Estimates, from a fitted model

For each compound: ML-estimated melting point T_m [kelvin]; ML-estimated Debye characteristic temperature [kelvin]
BaLiAs, 1400 260
LaAu₃, 1500 160
NaAl₇, 870 420
Ca₄Br₆S, 1100 210
V5Co3, 1600 450
Rb3PrI6, 880 100
ScIn₂ (space group #227), 1300 250
NaH₃O (space group #14), 450 400
Mn₁₂PtS₆, 1400 350
Mg₂Sc, 1200 390
FeCu₂SiSe₄, 1100 260
Ag₆Sb₂Se₆TeTl₂, 800 130
SnAg₂CdS₄, 1200 200
PF₃ (space group #173), 180 160
Tl₂Sn(SiSe₃)₂, 850 150
YbGe₆ (space group #221), 860 280